Surrogate-model predictions

θ-Al₂O₃ (C2/m), Cuᵢ diffusion, charge state +2
functional: estimated r2SCAN meta-GGA
migration barrier: 0.26 eV

SiC (F-43m), Cu migration by the interstitial mechanism, 3C, charge +2
functional: surrogate r2SCAN meta-GGA
migration barrier: 1.98 eV

GaAs (F-43m), Cl migration by the vacancy mechanism, zinc-blende, on As's site, paired with a vacancy of As, charge +1
functional: ML-r2SCAN meta-GGA
migration barrier: 2.58 eV

ZrSiO4 (I41/amd), Sn migration by the interstitial mechanism, zircon-type, charge +4
functional: surrogate r2SCAN meta-GGA
migration barrier: 1.29 eV